- NaLi2PuI6 (R3): ML-r2SCAN+U formation enthalpy -1.44 eV atom⁻¹